Estimated by a model fitted to DFT

With surrogate HSE06 hybrid DFT, we obtain for the chromium-scandium pair (Cr_i–Sc_Hf) in monoclinic HfO2 (P2_1/c) a binding energy (positive if they attract) (between neutral defects) of 3.75 eV.